To the reader: each result here is what a machine-learned model estimates the named functional would give, not a calculation or measurement. Some random noise has been added.

We consider the interface between Pb (001) and Y₂SiO₅ (001) (X2 oxyorthosilicate type) containing 4.1e14 F atoms per square centimetre (remark: this method failed a lab check: a work of adhesion's change between two substrates), for which the ML-r2SCAN+rVV10 interfacial work of separation is about 1.11 J/m2.
Within the ML-DFT-HSE06 approximation, the Eb (neutral pair from neutral constituents, positive if bound) for the F–Ni complex (F_i–Ni_i) in monoclinic hafnium dioxide takes the value about 4.0 eV.
The ML-DFT-HSE06 prediction for the binding energy (positive if they attract) (between neutral defects) of a nearest-neighbor Si_{O}–La_{Be} pair in bromellite (BeO) is 4.56 eV.
Within ML-DFT-HSE06, the trapping energy (energy released when the neutral cluster binds one more neutral interstitial) for the Co interstitial attached to a vacancy with four As on neighbouring lattice sites in diamond-cubic Ge (Fd-3m, No. 227) comes to 2.4 eV.
In the ML-DFT-r2SCAN description of an interstitial Co atom placed at the Na-on-Si (110) interface (remark: an idealized interface), the interface segregation energy (lowest-energy interface site minus semiconductor bulk site) is about -1.62 eV.
Next is interstitial Li next to interstitial Ta in beta-Si3N4 (P63/m), where ML-DFT-HSE06 puts the binding energy (positive = bound) for neutral pair from neutral constituents at about 1.18 eV.
For a system consisting of MgAl₂O₄ (001) (spinel type) coated with Pd (111), with 8.4 atoms/nm² of O at the boundary (remark: not checked against measurements), the ML-DFT-r2SCAN impurity-modified work of separation is about 0.6 J/m2.
